Task: estimate the ML-HSE06 result for MoTe2O7 (001) in P2_1/c (from the bulk band edges).
Answer: ionization potential 8.1 eV

Q: What does ML-HSE06 give for Mg3Zn9Te4Se8 (10-11) in R3 (from the bulk band edges)?
A: The ionization potential is 6.1 eV.

Q: What does ML-HSE06 give for Co2Sb3As3 (0001) in R-3 (from the bulk band edges)?
A: The ionization potential is 4.8 eV.

Task: estimate the ML-r2SCAN result for the (100) surface of Sr2Hf3O8 in C2/m (from the bulk band edges).
Answer: ionization potential 3.6 eV

Task: estimate the ML-HSE06 result for Mg9V7O16 (11-2) in C2/m (from the bulk band edges).
Answer: ionization potential 2.6 eV

Task: estimate the ML-r2SCAN result for YInN2 (10-17) in R-3m (from the bulk band edges).
Answer: ionization potential 4.1 eV

Q: What does ML-r²SCAN+U give for the (20-21) surface of Mn2TeO6 in P-31m (from the bulk band edges)?
A: The ionization potential is 6.7 eV.

Task: estimate the ML-HSE06 result for the (11-23) surface of K7SrGd2B15O30 in R32 (from the bulk band edges).
Answer: ionization potential 6.6 eV

Q: What does ML-HSE06 give for Ca2Mn3O8 (100) in C2/m (from the bulk band edges)?
A: The ionization potential is 3.8 eV.

Task: estimate the ML-r2SCAN result for a (111) slab of indium tantalate (InTaO4) in C2/c (from the bulk band edges).
Answer: ionization potential 7.7 eV

Q: What does ML-r2SCAN give for KGeAgF6 (101) in Pnma (from the bulk band edges)?
A: The ionization potential is 6.5 eV.

Task: estimate the ML-r2SCAN result for the (100) surface of YBiO3 in C2/c (from the bulk band edges).
Answer: ionization potential 5.1 eV

Q: What does ML-r2SCAN give for the (110) surface of In2S3 in Imm2 (from the bulk band edges)?
A: The ionization potential is 6.3 eV.

Task: estimate the ML-r2SCAN result for NaTlCd2O4 (12-1) in Cm (from the bulk band edges).
Answer: ionization potential 5.3 eV

Task: estimate the ML-HSE06 result for a (11-20) slab of K-β-alumina (KAl11O17) (from the bulk band edges).
Answer: ionization potential 7.4 eV

Task: estimate the ML-r²SCAN+rVV10 result for the (001) surface of Fr2AgCl3 in Pnma (from the bulk band edges).
Answer: ionization potential 5.1 eV